Rough figures, taken from calculations and perturbed at random

A nearest-neighbor pair of Ga substituting for Si and F at a C site in 4H-SiC (P63mc) was studied in approximate HSE06, where its energy lowering upon pairing, F_C(+3) + Ga_Si(-1) → F_C–Ga_Si(+2) equals 2.6 eV.
Within approximate HSE06, C in place of one Si atom paired with Ga on the Si site in diamond cubic Si (Fd-3m) is found to have a binding energy when E_F lies at the valence band's top of 0.13 eV.
Within approximate HSE06, a complex of a C_O substitution and a vacant oxygen site in low quartz (SiO2) (remark: C_O–v_O(0) has rearranged away from the named sites) is found to have a binding energy evaluated at mid-gap of 1.18 eV.
Within approximate r2SCAN, interstitial Al diffusion in BN (P63/mmc) (hexagonal, charge +1) is found to have a migration energy (within the (0 0 1) plane) of 0.21 eV.
Within approximate HSE06, Si on the Al sublattice in the first coordination shell of Si at a site normally held by Al in α-Al2O3 is found to have an energy lowering upon pairing, Si_Al(-1) + Si_Al(-1) → Si_Al–Si_Al(-2) of 1.93 eV.
The H_i defect directly beside the Ca_Ga substitutional defect in beta-Ga2O3 was studied in approximate HSE06, where its binding energy (positive if they attract) (Ca_Ga(-1) + H_i(+1) → Ca_Ga–H_i(0)) equals 1.12 eV.
C on O's site next to Ti on In's site in c-In2O3 was studied in approximate HSE06 (remark: C_O–Ti_In(+7) has rearranged away from the named sites; the host may rearrange around C_O–Ti_In(+7); C_O–Ti_In(+7) may not be converged; C_O(+6) may not be converged), where its binding energy when E_F lies at the host's own trapped hole's level equals -0.51 eV.
Within approximate HSE06, a complex of a calcium atom occupying a hafnium site and zirconium substituting for hafnium in monoclinic HfO2 (P21/c) (remark: the host may rearrange around Ca_Hf–Zr_Hf(0); the host may rearrange around Ca_Hf(0)) is found to have a binding energy associated with Ca_Hf(0) + Zr_Hf(0) → Ca_Hf–Zr_Hf(0) of -0.11 eV.
Interstitial H paired with the Hf_Al substitutional defect at nearest-neighbour distance in 2H-AlN was studied in approximate HSE06, where its ε(0/-1) referenced to the valence band edge equals 5.29 eV.
Substitutional Ge on the Ga site as a nearest neighbour of In substituting for Ga in wurtzite GaN (P63mc) was studied in approximate HSE06, where its binding energy at E_F = the conduction band's bottom equals 0.27 eV.
A nearest-neighbor pair of a Sc atom occupying a Zr site and Sc on the Zr site in monoclinic ZrO2 was studied in approximate HSE06, where its binding energy when E_F lies at the conduction band's bottom equals -0.21 eV.
Within approximate HSE06, substitutional phosphorus on the silicon sublattice in β-Si3N4 is found to have a distance of the +1/-1 level below the conduction band of 2.37 eV.